These calculated values have been blurred a little, so none is exact

* monoclinic ZrO₂ (P2₁/c), defect pair of substitutional calcium on the zirconium site and substitutional nitrogen on the oxygen site: approximate HSE06 (remark: the host may rearrange around N_O(+3)) E_bind (Ca_Zr (q = -2) + N_O (q = +3) ⇌ (Ca_Zr-N_O) (q = +1), positive if bound) 1.93 eV
* Si-I, defect pair of a zinc substitutional and hydrogen at an interstitial site: approximate HSE06 E_bind (Zn_Si (q = -1) + Hᵢ (q = +1) ⇌ (Zn_Si-Hᵢ) (q = 0), positive if bound) 1.3 eV
* α-GaN, defect pair of substitutional arsenic on the nitrogen site and fluorine at an interstitial site: approximate HSE06 (remark: the host may rearrange around As_N–F_i(+1); As_N–F_i can rearrange into a lower defect; F_i can rearrange into a lower defect) E_bind (As_N (q = 0) + Fᵢ (q = +1) ⇌ (As_N-Fᵢ) (q = +1), positive if bound) 1.97 eV
* HfO2 (Pca21), Si on Hf's site next to interstitial O: approximate HSE06 (remark: some electrons of Si_Hf–O_i(-4) may be the host's own) E_bind (Si_Hf (q = -2) + Oᵢ (q = -2) ⇌ (Si_Hf-Oᵢ) (q = -4), positive if bound) -0.03 eV
* β-Si₃N₄, defect pair of a silicon-on-nitrogen antisite and hydrogen at an interstitial site: approximate HSE06 (0/2+) transition level above the valence band 1.78 eV
* HfZrO4 (Pc), La on Hf's site next to Ti on Hf's site, an ordered alloy: approximate HSE06 (-/0) acceptor level above the valence band 1.44 eV
* α-Al₂O₃ (R3̄c), substitutional iron on the aluminum site: approximate HSE06 (2-/-) double acceptor level above the valence band 7.65 eV
* wurtzite AlN, defect pair of substitutional boron on the aluminum site and substitutional yttrium on the aluminum site: approximate HSE06 E_bind (B_Al (q = +1) + Y_Al (q = 0) ⇌ (B_Al-Y_Al) (q = +1), positive if bound) 0.85 eV
* 4H-SiC, defect pair of substitutional vanadium on the silicon site and interstitial carbon: approximate HSE06 E_bind (vanadium_Si (q = 0) + Cᵢ (q = +1) ⇌ (vanadium_Si-Cᵢ) (q = +1), positive if bound) 1.82 eV